Surrogate-model predictions

Q: What does ML-predicted HSE06 give for the Mo_La-V_La complex in hexagonal La2O3?
A: The binding energy (positive if they attract) (Fermi level at mid-gap) is 1 eV.

Task: estimate the ML-predicted HSE06 result for the P_C-V_C complex in 4H-SiC.
Answer: binding energy associated with P_C(+1) + v_C(-1) → P_C–v_C(0) 1.39 eV

Q: What does surrogate HSE06 give for the As_Ga-Fe_i pair in InGaZnO4 [P2/m] (an ordered alloy)?
A: The pair binding energy (As_Ga(0) + Fe_i(+1) → As_Ga–Fe_i(+1)) is 0.48 eV.

Task: estimate the ML-HSE06 result for a complex of Re in place of one Ga atom and Se substituting for As in zinc-blende GaAs [F-43m].
Answer: fixed-charge binding energy (q = +1) 0.3 eV

Q: What does surrogate HSE06 give for the Mn_i defect next to a single C vacancy in diamond?
A: The E_B (neutral) is 9.32 eV.

Q: What does ML-HSE06 give for a single Ca atom replacing Zr immediately neighbouring one Mn atom in an interstitial position in monoclinic ZrO2 [P21/c]?
A: The Fermi-level-dependent binding energy at mid-gap is 1.31 eV.

Task: estimate the ML-HSE06 result for the nearest-neighbour pair of one Li atom in an interstitial position and the Ca-on-Mo substitution in 2H-MoS2.
Answer: pair binding energy (Ca_Mo(-1) + Li_i(+1) → Ca_Mo–Li_i(0)) 0.65 eV

Q: What does ML-predicted HSE06 give for the Sc_Ga-Y_Ga pair in β-Ga2O3?
A: The energy gain upon Sc_Ga(0) + Y_Ga(0) → Sc_Ga–Y_Ga(0) is 0.05 eV.